Surrogate-model predictions for real and hypothetical materials (not calculations)

ML-hybrid DFT (HSE06) run on SrAu2Se2 (I41/amd), (101) surface, from the bulk band edges finished: ionization potential = 5.31 eV
ML-r2SCAN+rVV10 run on RaHAt (P4/nmm) finished: mean electron mass = 0.40 electron masses
ML-r2SCAN+rVV10 run on amorphous Ti63Fe29Ta8 oxide (remark: a learned potential made the glass) finished: formation energy = -2.99 eV/atom
ML-r2SCAN+rVV10 with HSE06 band edges run on P-4m2 AlInP2(100) [zincblende (110)] grown on Fm-3m ThO2(111) finished: valence offset (film less substrate) = 2.95 eV